monolayer Sb<sub>2</sub>Te<sub>3</sub> supported on AuAl<sub>2</sub> (111) | ML-r2SCAN+rVV10 with HSE06 band edges (remark: this method failed a lab check) | electron barrier -0.37 eV
monolayer SnSe<sub>2</sub> supported on Nb<sub>2</sub>CS<sub>2</sub> | ML-r2SCAN+rVV10 with HSE06 band edges (remark: this method failed a lab check) | electron barrier 0.64 eV